Estimated by a model fitted to DFT

With ML-estimated HSE06 hybrid DFT, we obtain for the complex formed by a niobium substitutional on gallium and beryllium in an interstitial position (Nb_Ga–Be_i) in gallium nitride (GaN) (remark: shallow levels aren't counted) a (0/+) level relative to the valence band maximum of 3.2 eV.